Approximate values from a learned model for possibly hypothetical materials:

Calculations on monoclinic Te2O5 (001) with a cubic CaTe (100) overlayer, fit 2 with ML-r2SCAN+rVV10 (remark: this method failed a lab check) yield a work of separation of 0.74 J/m².
With ML-r2SCAN+rVV10, we obtain for scheelite-type ZrGeO4 (112) with a hexagonal Hf (10-10) overlayer (remark: this method failed a lab check) a work of separation of 3.90 J/m².
Calculations on tetragonal ZnGa2Se4 (100) with a cubic CoSi2 (110) overlayer, fit 2 with ML-r2SCAN+rVV10 (remark: this method failed a lab check) yield a work of separation of 0.92 J/m².
Calculations on cubic BaNbO3 (100) with a bcc Li (110) overlayer with ML-r2SCAN+rVV10 (remark: this method failed a lab check) yield a work of separation of 1.58 J/m².
Calculations on F-43m BeSe(110) on I4/mmm Na2HgO2(001) with ML-r2SCAN+rVV10 (remark: this method failed a lab check) yield a work of separation of 0.21 J/m².
With ML-r2SCAN+rVV10, we obtain for orthorhombic RuB2 (110) with a tetragonal ZrH2 (101) overlayer (remark: this method failed a lab check) a work of separation of 2.98 J/m².
With ML-r2SCAN+rVV10, we obtain for orthorhombic Ca3GeO (110) with a hexagonal MoS2 (0001) overlayer (remark: this method failed a lab check) a work of separation of 0.91 J/m².
Calculations on Cu3Au-type PaIr3 (110) with a trigonal Ti6O (10-10) overlayer with ML-r2SCAN+rVV10 (remark: this method failed a lab check) yield a work of separation of 5.70 J/m².